{"compound": "NaTa0.25Nb0.75O3/SrTiO3, coherently strained to (001)-oriented SrTiO3", "method": "an ML model of a dielectric-dependent hybrid + SOC", "remark": "this method failed a lab check", "barrier height for electrons going from NaTa0.25Nb0.75O3 to SrTiO3 [eV]": 0.25}
{"compound": "β-Al0.25In0.25Ga1.5O3/β-(In0.125Ga0.875)2O3, coherently strained to (−201)-oriented β-Al0.25Ga1.75O3", "method": "an ML model of a dielectric-dependent hybrid + SOC", "remark": "this method failed a lab check", "barrier height for electrons going from β-Al0.25In0.25Ga1.5O3 to β-In0.25Ga1.75O3 [eV]": -0.15}
{"compound": "β-Al0.5In0.5GaO3/β-Al0.75In0.25GaO3, coherently strained to (001)-oriented β-Al0.25In0.25Ga1.5O3", "method": "an ML model of a dielectric-dependent hybrid + SOC", "remark": "this method failed a lab check", "barrier height for electrons going from β-Al0.5In0.5GaO3 to β-Al0.75In0.25GaO3 [eV]": 0.43}
{"compound": "β-Al0.5In0.25Sc1.25O3/β-Al0.75In0.25GaO3, coherently strained to (001)-oriented β-Al0.75In0.25GaO3", "method": "an ML model of a dielectric-dependent hybrid + SOC", "remark": "this method failed a lab check", "barrier height for electrons going from β-Al0.5In0.25Sc1.25O3 to β-Al0.75In0.25GaO3 [eV]": -0.88}
{"compound": "NaSbO3/SrSnO3 on SrTiO3(001)", "method": "an ML model of a dielectric-dependent hybrid + SOC", "remark": "this method failed a lab check", "barrier height for electrons going from NaSbO3 to SrSnO3 [eV]": 1.50}
{"compound": "NaTa0.5Sb0.5O3/KNbO3 on NdGaO3(001)", "method": "an ML model of a dielectric-dependent hybrid + SOC", "remark": "this method failed a lab check", "barrier height for electrons going from NaTa0.5Sb0.5O3 to KNbO3 [eV]": -1.92}
{"compound": "La0.5Y0.5Al0.25Sc0.75O3/PbHf0.5Sn0.5O3, coherently strained to (001)-oriented KTa0.5Nb0.5O3", "method": "an ML model of a dielectric-dependent hybrid + SOC", "remark": "this method failed a lab check", "barrier height for electrons going from La0.5Y0.5Al0.25Sc0.75O3 to PbHf0.5Sn0.5O3 [eV]": -2.55}
{"compound": "KNbO3/YSc0.25In0.75O3, coherently strained to (001)-oriented SrTiO3", "method": "an ML model of a dielectric-dependent hybrid + SOC", "remark": "this method failed a lab check", "barrier height for electrons going from KNbO3 to YSc0.25In0.75O3 [eV]": 2.69}
{"compound": "Ba0.5Sr0.5HfO3/CaHfO3, coherently strained to (001)-oriented LaYO3", "method": "an ML model of a dielectric-dependent hybrid + SOC", "remark": "this method failed a lab check", "barrier height for electrons going from Ba0.5Sr0.5HfO3 to CaHfO3 [eV]": 0.48}
{"compound": "β-Al0.5In0.5GaO3/β-Al0.5Ga1.5O3 on β-Ga2O3(001)", "method": "an ML model of a dielectric-dependent hybrid + SOC", "remark": "this method failed a lab check", "barrier height for electrons going from β-Al0.5In0.5GaO3 to β-Al0.5Ga1.5O3 [eV]": 0.41}
{"compound": "AgNbO3/CaZrO3, coherently strained to (001)-oriented AgNbO3", "method": "an ML model of a dielectric-dependent hybrid + SOC", "remark": "this method failed a lab check", "barrier height for electrons going from AgNbO3 to CaZrO3 [eV]": 2.76}
{"compound": "β-LaGaO3/β-Al1.25Ga0.75O3 on β-Al0.25Ga1.75O3(001)", "method": "an ML model of a dielectric-dependent hybrid + SOC", "remark": "this method failed a lab check", "barrier height for electrons going from β-LaGaO3 to β-Al1.25Ga0.75O3 [eV]": 0.21}